Rough figures, taken from calculations and perturbed at random

[approximate HSE06] HfZrO4 in Pc, Y on the Zr site, an ordered alloy (remark: the host may rearrange around Y_Zr(+1)): transition level for +1/0 relative to the VBM = -0.09 eV
[approximate HSE06] fluorite CaF2, sodium substituting for calcium: transition level for +1/0 relative to the VBM = 1.12 eV
[approximate HSE06] zircon, ZrSiO4, Zr vacancy (remark: the host may rearrange around v_Zr(+1); a lower state of v_Zr(+1) may be missing; the host may rearrange around v_Zr(0)): +1/0 ionization level above the VBM = 1.21 eV
[approximate HSE06] hafnon (HfSiO4), missing hafnium atom (remark: the host may rearrange around v_Hf(+2); the host may rearrange around v_Hf(+1)): thermodynamic +2/+1 level above the valence band = 0.16 eV
[approximate HSE06] wurtzite AlN, single Zn atom replacing Al and Mg substituting for Al side by side: transition level above valence band (+1/0) = 0.23 eV
[approximate HSE06] SiGe, ordered as zinc blende (the real alloy is random), substitutional P on the Ge site paired with Sb at a site normally held by Si at nearest-neighbour distance (remark: P_Ge–Sb_Si(+2) can rearrange into a lower defect): transition level above valence band (+2/+1) = 0.77 eV
[approximate HSE06] hexagonal GaN, first-neighbour pair formed by the In-on-Ga substitution and Li occupying one Ga site: (+1/0) level measured from the valence band maximum = -0.18 eV
[approximate HSE06] bixbyite Y2O3, N at an O site paired with a missing O atom: ε(+2/+1) referenced to the valence band edge = 1.61 eV
[approximate HSE06] 4H-SiC, C on Si's site next to Mg on Si's site: position of the +1/0 level above the VBM = -0.07 eV
[approximate HSE06] zinc-blende ZnS in F-43m, 1NN complex of a vacancy on the S sublattice with a vacancy left by a missing S atom: position of the +4/+2 level above the VBM = 0.97 eV
[approximate HSE06] tungstenite (WS2) in P63/mmc, N substituting for S: transition level above valence band (0/-1) = -0.1 eV
[approximate HSE06] alpha-Al2O3 in R-3c, 1NN complex of C occupying one O site with a single Cu interstitial (remark: the host may rearrange around C_O–Cu_i(+3); a level of C_O–Cu_i may be missing): +3/+1 level, VBM-referenced = 2 eV
[approximate HSE06] monoclinic HfO2 in P21/c, In replacing a Hf atom paired with a Sr_Hf substitution (remark: the host may rearrange around In_Hf–Sr_Hf(0); the host may rearrange around In_Hf–Sr_Hf(-1)): transition level above valence band (0/-1) = 0.77 eV
[approximate HSE06] monoclinic ZrO2, C_O substitutional defect and a single Ge atom replacing Zr on neighbouring sites: location of ε(+4/+2) above the valence band edge = 2.44 eV
[approximate HSE06] α-quartz SiO2, complex of a P atom occupying a Si site and a vacant O site (remark: the host may rearrange around P_Si–v_O(+2)): ε(+2/+1) above the valence band maximum = 1.69 eV
[approximate HSE06] rutile TiO2 in P42/mnm, complex of Ga replacing a Ti atom and a H interstitial (remark: sensitive to the host's soft mode): 0/-1 thermodynamic level (from VBM) = 2.85 eV
[approximate HSE06] rutile GeO2, vacancy of O next to a vacancy of O: +2/+1 level, VBM-referenced = 2.69 eV
[approximate HSE06] zinc-blende GaP, one N atom in place of a host P atom in the first coordination shell of a single P vacancy (remark: N_P–v_P can rearrange into a lower defect): E(+3/+1) − E_VBM = 0.31 eV
[approximate HSE06] molybdenite (MoS2) in P63/mmc, nearest-neighbour pair of Re at a site normally held by Mo and substitutional O on the S site (remark: at or just beyond a band edge in HSE06): ε(0/-1) above the valence band maximum = 1.51 eV
[approximate HSE06] bixbyite In2O3, first-neighbour pair formed by the In monovacancy and substitutional Ga on the In site (remark: Ga_In–v_In(+2) can rearrange into a lower defect; the host may rearrange around Ga_In–v_In(+2); the host may rearrange around Ga_In–v_In(+1)): E(+2/+1) − E_VBM = 0.58 eV
[approximate HSE06] diamond cubic Si in Fd-3m, substitutional C on the Si site next to Zn on the Si sublattice: E(-1/-2) − E_VBM = 0.75 eV
[approximate HSE06] 2H-WSe2, O_Se-V_Se pair: transition level above valence band (0/-1) = 1.25 eV
[approximate HSE06] zinc-blende CdTe, phosphorus atom occupying a tellurium site (remark: the host may rearrange around P_Te(+1)): +1/-1 ionization level above the VBM = 0.69 eV
[approximate HSE06] zinc-blende GaAs, substitutional B on the Ga site paired with interstitial H at nearest-neighbour distance: +1/0 ionization level above the VBM = 0.71 eV